Q: What does ML-r2SCAN+rVV10 and r2SCAN give for Hg6Tl3YGe3Se15 (space group I-42m, tetragonal)?
A: The highest electromechanical coupling k² in the thickness-shear mode is 3 %.

Task: estimate the ML-r2SCAN+U and HSE06 result for Sr4MgTi4FeO14 (space group P-421m).
Answer: highest electromechanical coupling k² in the thickness-shear mode 2 %

Task: estimate the ML-r2SCAN+rVV10 and r2SCAN result for CaAs2Se4 (space group P41212).
Answer: highest electromechanical coupling k² in the thickness-shear mode 0 %

Task: estimate the ML-r²SCAN result for GeSiON2 (space group P21, monoclinic).
Answer: highest electromechanical coupling k² in the thickness-shear mode 2 %

Task: estimate the ML-r2SCAN+U and HSE06 result for SnGaMnF6 (space group C2, monoclinic).
Answer: highest electromechanical coupling k² in the thickness-shear mode 14 %

Task: estimate the ML-r2SCAN+U and HSE06 result for Sr2FeGe2O7 (space group P-421m).
Answer: highest electromechanical coupling k² in the thickness-shear mode 1 %

Task: estimate the ML-r²SCAN result for SnAg4CdSe2S3 (space group Cm, monoclinic).
Answer: highest electromechanical coupling k² in the thickness-shear mode 5 %

Q: What does ML-r2SCAN+U and HSE06 give for ZnMgHf2La2O9 (space group Cmc21, orthorhombic)?
A: The highest electromechanical coupling k² in the thickness-shear mode is 2 %.

Q: What does ML-r2SCAN+rVV10 and r2SCAN give for Mg2CaP2 (space group Cmc21)?
A: The highest electromechanical coupling k² in the thickness-shear mode is 4 %.

Task: estimate the ML-r2SCAN+rVV10 and r2SCAN result for AuAgB2Te4 (space group I-4, tetragonal).
Answer: highest electromechanical coupling k² in the thickness-shear mode 3 %

Q: What does ML-r²SCAN give for Cu2LiAsS4 (space group I-42m, tetragonal)?
A: The highest electromechanical coupling k² in the thickness-shear mode is 0 %.

Task: estimate the ML-r²SCAN result for VMg2LaN4 (space group Pmn21, orthorhombic).
Answer: highest electromechanical coupling k² in the thickness-shear mode 7 %

Q: What does ML-r2SCAN+rVV10 and r2SCAN give for K5Li5Ag2As4 (space group I-42d)?
A: The highest electromechanical coupling k² in the thickness-shear mode is 0 %.

Task: estimate the ML-r2SCAN+rVV10 and r2SCAN result for Ag2MgSiTe3Se (space group Cm).
Answer: highest electromechanical coupling k² in the thickness-shear mode 2 %

Task: estimate the ML-r2SCAN+rVV10 and r2SCAN result for YTeBr (space group P63mc, hexagonal).
Answer: highest electromechanical coupling k² in the thickness-shear mode 0 %

Task: estimate the ML-r²SCAN result for Al2GeS (space group I-42d, tetragonal).
Answer: highest electromechanical coupling k² in the thickness-shear mode 1 %

Q: What does ML-r²SCAN give for Zr2Zn3O7 (space group Cmc21, orthorhombic)?
A: The highest electromechanical coupling k² in the thickness-shear mode is 5 %.

Task: estimate the ML-r2SCAN+rVV10 and r2SCAN result for Ba2MgAs2 (space group Cmc21).
Answer: highest electromechanical coupling k² in the thickness-shear mode 5 %

Task: estimate the ML-r²SCAN result for RbAsF4 (space group P21, monoclinic).
Answer: highest electromechanical coupling k² in the thickness-shear mode 5 %

Task: estimate the ML-r2SCAN+U and HSE06 result for CrLaSc2O6 (space group R3, rhombohedral).
Answer: highest electromechanical coupling k² in the thickness-shear mode 2 %

Q: What does ML-r²SCAN give for Mg3B14O24 (space group Cm, monoclinic)?
A: The highest electromechanical coupling k² in the thickness-shear mode is 1 %.

Task: estimate the ML-r²SCAN result for ZnAgN (space group P21, monoclinic).
Answer: highest electromechanical coupling k² in the thickness-shear mode 1 %

Q: What does ML-PBEsol+U give for CrFeSn2Sb2O12 (space group Cc)?
A: The highest electromechanical coupling k² in the thickness-shear mode is 0 %.

Q: What does ML-r2SCAN and HSE06 give for TaTb3O7 (space group Amm2, orthorhombic)?
A: The highest electromechanical coupling k² in the thickness-shear mode is 3 %.

Task: estimate the ML-r²SCAN result for CsNi2(BO3)Cl2 (space group R3m).
Answer: highest electromechanical coupling k² in the thickness-shear mode 0 %

Q: What does ML-r2SCAN+rVV10 and r2SCAN give for CdAg2GeTe2S2 (space group C2, monoclinic)?
A: The highest electromechanical coupling k² in the thickness-shear mode is 3 %.

Task: estimate the ML-r2SCAN+rVV10 and PBEsol+U result for Be3TeS2 (space group Cmc21, orthorhombic).
Answer: highest electromechanical coupling k² in the thickness-shear mode 1 %

Q: What does ML-r2SCAN+U and HSE06 give for MnCa2Ge2O7 (space group P-421m, tetragonal)?
A: The highest electromechanical coupling k² in the thickness-shear mode is 1 %.

Task: estimate the ML-r²SCAN result for B2SbP (space group I-42d).
Answer: highest electromechanical coupling k² in the thickness-shear mode 0 %

Task: estimate the ML-r2SCAN+rVV10 and r2SCAN result for Zn3CdTe4 (space group P-43m, cubic).
Answer: highest electromechanical coupling k² in the thickness-shear mode 0 %

Q: What does ML-r2SCAN+rVV10 and r2SCAN give for CaBa2P2 (space group Cmc21, orthorhombic)?
A: The highest electromechanical coupling k² in the thickness-shear mode is 2 %.